Surrogate-model predictions

Crystal; Space group; Case; Method; Result
2H-MoS2; -; nearest-neighbor pair of Ti substituting for Mo and Ta at a Mo site; ML-estimated HSE06; fixed-charge binding energy for Ta_Mo(-1) + Ti_Mo(-2) → Ta_Mo–Ti_Mo(-3) -1.01 eV
HfZrO4; Pc; one W atom in place of a host Hf atom next to Ti substituting for Hf, an ordered alloy; ML-estimated HSE06; reaction energy gain for Ti_Hf(+1) + W_Hf(+2) → Ti_Hf–W_Hf(+3) 0.05 eV
rhombohedral LaAlO3; R-3c; vacant lanthanum site next to a Co_i interstitial; ML-HSE06; charge-conserving binding energy for v_La(-1) + Co_i(+3) → v_La–Co_i(+2) 3.11 eV
hexagonal BN; -; boron substituting for nitrogen paired with substitutional fluorine on the nitrogen sublattice; ML-HSE06; energy released by the reaction B_N(0) + F_N(+1) → B_N–F_N(+1) 2 eV
wurtzite GaN; P63mc; Mg at a Ga site beside substitutional Ba on the Ga sublattice; estimated HSE06; charge-neutral pair binding energy 1.26 eV
monoclinic HfO2; P21/c; Ta at a site normally held by Hf and substitutional Ti on the Hf site side by side; estimated HSE06; binding energy, neutral complex from neutral partners 1.16 eV
monoclinic ZrO2; -; Fe at a Zr site paired with a N_i interstitial; estimated HSE06; binding energy (positive if they attract) (Fe_Zr(+1) + N_i(+3) → Fe_Zr–N_i(+4)) 0.25 eV
tetragonal SrTiO3; -; titanium vacancy paired with a nickel atom at an interstitial site; surrogate HSE06; binding energy (positive if they attract) (v_Ti(0) + Ni_i(+2) → v_Ti–Ni_i(+2)) 1.11 eV